Estimated by a model fitted to DFT

Within ML-estimated HSE06, a single Si atom replacing O in the first coordination shell of N at an interstitial site in monoclinic HfO2 is found to have a complex binding energy with E_F at mid-gap of 3.79 eV.